Surrogate-model predictions (not calculations):

## K4BeS3 [P21], at 300 K
ML-r²SCAN+rVV10 results
heat capacity weighted anharmonic linewidth percent of frequency: 4.5